Al3LaNb9RhZn2 (P31m) | ML-DFT-r2SCAN | plasma frequency ωp: 2.67 eV
CaSnTi2O6 (Amm2) | ML-DFT-r2SCAN | electron effective mass: 1.48 m₀